At the ML-r²SCAN+U level, Mg1 O6 Ru1 Ta1 (space group P42nm) shows a net magnetic moment of 0.000 μB/atom.
At the ML-r²SCAN level, AgGaSe (space group Pnma) shows a net magnetic moment of 0.000 μB/atom.
At the ML-r²SCAN level, C9 Cr6 Ga9 Mg2 Sc12 Si2 (space group I4/mmm) shows a net magnetic moment of 0.001 μB/atom.
At the ML-r²SCAN+rVV10 level, Pb3O2S (space group P-3m1) shows a net magnetic moment of 0.000 μB/atom.